Properties predicted by machine learning for possibly hypothetical materials (not simulated directly):

ML-r²SCAN run on monoclinic Ca8Pt3Au2 [C2/m] finished: predicted Eg = 0.0 eV
ML-r²SCAN run on orthorhombic BaIr2Ru3 [Cmcm] finished: bulk modulus B0 = 158 GPa